Surrogate-model predictions for real and hypothetical materials:

formula  symmetry  case  functional  remark  result
TaSi2(0001)/Fe(110) interface  -  -  ML-r2SCAN+rVV10  this method failed a lab check  work of interfacial separation per unit area 4.77 J m-2
TaCoO4  I41md, tetragonal  Ta self-interstitial, at the allowed chemical potentials that minimize its formation energy  ML-r2SCAN with HSE06 band edges  further charges may be stable  formation energy ΔEf with the Fermi level at the center of the bandgap 2.35 eV
Rb3Se2S  P-62m  -  ML-r2SCAN and HSE06  -  static εr 5.43
amorphous Al33.6B6.4O60  -  -  ML-r2SCAN+rVV10  a learned potential made the glass  mass density ρm 3.01 g/cm^3